Estimated by a model fitted to DFT

formula  theory  remark  work of separation per unit area [J m-2]
Fe3Al(100) (Fm-3m) deposited on CdS(100) (F-43m)  estimated r2SCAN+rVV10  this method failed a lab check: work of separation  2.29
Sn(110) (I41/amd) deposited on ScS(100) (Fm-3m)  estimated r2SCAN+rVV10  -  0.95
V6Si5(011) (Ibam) deposited on ThCl4(100) (I41/amd)  estimated r2SCAN+rVV10  this method failed a lab check: work of separation  0.61
Pt2Ge3(100) (Pnma) deposited on In(101) (I4/mmm)  estimated r2SCAN+rVV10  -  2.22
YB12(110) (Fm-3m) deposited on ZrRu(110) (Pm-3m)  estimated r2SCAN+rVV10  -  4.35
Fe(100) (Im-3m) deposited on MoO2(100) (P42/mnm)  estimated r2SCAN+rVV10  -  2.08
Ti2InN(0001) (P63/mmc) deposited on ZrB2(0001) (P6/mmm)  estimated r2SCAN+rVV10  -  7.95
Ni2In3(10-10) (P-3m1) deposited on K2PdCl4(100) (P4/mmm)  estimated r2SCAN+rVV10  this method failed a lab check: work of separation  0.44
Hf(0001) (P63/mmc) deposited on BaO2(001) (I4/mmm)  estimated r2SCAN+rVV10  this method failed a lab check: work of separation  6.9
Fm-3m TiC(100) on P63/mmc Hf2S(0001)  estimated r2SCAN+rVV10  -  3.78
Fm-3m GeTe(110) on I-42d CuAlSe2(101)  estimated r2SCAN+rVV10  -  0.56
ThRh3(100) (Pm-3m) deposited on LaSeF(10-10) (P63/mmc)  estimated r2SCAN+rVV10  this method failed a lab check: work of separation  0.9